Machine-learning estimates, not calculations

According to surrogate DFT-HSE06, a vacancy–vacancy defect pair (Va_{Ga}–Va_{Ga}) in gallium nitride (remark: shallow levels aren't counted) has a transition level above valence band (0/-1) of 1.6 eV.

At the ML-estimated DFT-HSE06 level, a boron–germanium defect pair (B_{In}–Ge_{Ga}) in CuAu-I ordered InGaAs2 (ordered arrangement of the alloy atoms) shows a binding energy (positive if they attract) (Fermi level at the valence band's top) of -0.04 eV.